Estimated by a model fitted to DFT

estimated HSE06 gives interstitial K next to interstitial N in diamond-cubic Ge in Fd-3m a stabilization energy of the pair in K_i(+1) + N_i(0) → K_i–N_i(+1) of 0.56 eV.

surrogate HSE06 predicts that beryllium in place of one titanium atom paired with chlorine replacing an oxygen atom in anatase (TiO2) has a binding energy (positive if they attract) (Be_Ti(-2) + Cl_O(+1) → Be_Ti–Cl_O(-1)) of 1.35 eV.

ML-estimated HSE06 predicts that a nearest-neighbor pair of Sn substituting for Ga and a Cu_Ga substitution in wurtzite GaN has a fixed-charge binding energy for Cu_Ga(-2) + Sn_Ga(+1) → Cu_Ga–Sn_Ga(-1) of 0.92 eV.

ML-predicted HSE06 gives the nearest-neighbour pair of Fe at an interstitial site and one Ti atom in place of a host C atom in 4H-SiC a binding energy for Ti_C(0) + Fe_i(+1) → Ti_C–Fe_i(+1) of 0.67 eV.

estimated HSE06 gives interstitial C next to interstitial Cu in α-quartz SiO2 a binding energy (positive if they attract) (C_i(-2) + Cu_i(-1) → C_i–Cu_i(-3)) of 0.23 eV.

ML-HSE06 gives a Cr_i interstitial beside tantalum substituting for hafnium in polar orthorhombic HfO2 a binding energy in the neutral charge state of 0.69 eV.

estimated HSE06 predicts that the 1NN complex of an extra Zn atom between lattice sites with an interstitial H atom in wurtzite ZnO in P63mc has a binding energy when E_F lies at the conduction band's bottom of -0.23 eV.

estimated HSE06 predicts that the Sn_Ga-Cr_i pair in InGaZnO4 in P2/m (an ordered alloy) has a Fermi-level-dependent binding energy at the valence band's top of -1.49 eV.

ML-predicted HSE06 predicts that Ti on the Zr sublattice directly beside Ta substituting for Hf in HfZrO4 in Pc (an ordered alloy) has a binding energy (positive if they attract) (Fermi level at the host's own trapped hole's level) of -0.04 eV.

estimated HSE06 gives Fe on C's site next to a vacancy of C in C in Fd-3m a charge-conserving binding energy for Fe_C(0) + v_C(-1) → Fe_C–v_C(-1) of 8.52 eV.

ML-predicted HSE06 gives Ga on Si's site next to P on Si's site in diamond cubic Si in Fd-3m a binding energy for Ga_Si(-1) + P_Si(+1) → Ga_Si–P_Si(0) of 0.78 eV.

ML-predicted HSE06 gives a nearest-neighbor pair of Ti in place of one In atom and Si substituting for O in bixbyite In2O3 an equilibrium binding energy at mid-gap of -0.45 eV.

ML-HSE06 predicts that Ag replacing a Ga atom paired with a Mo atom occupying a Ga site in beta-Ga2O3 in C2/m has a binding energy (positive if they attract) (Ag_Ga(0) + Mo_Ga(+2) → Ag_Ga–Mo_Ga(+2)) of 1.14 eV.

ML-estimated HSE06 gives a nearest-neighbor pair of substitutional Ti on the Hf sublattice and Sb substituting for Si in hafnon, HfSiO4 a binding energy for E_F pinned at mid-gap of 0.54 eV.

ML-predicted HSE06 predicts that Sb at a B site beside a Na atom occupying a B site in cubic BN has a binding energy in the neutral charge state of 7.32 eV.

ML-HSE06 predicts that a complex of substitutional C on the O sublattice and a Cl_i interstitial in θ-Al2O3 in C2/m has a reaction energy gain for C_O(+1) + Cl_i(+1) → C_O–Cl_i(+2) of 2.62 eV.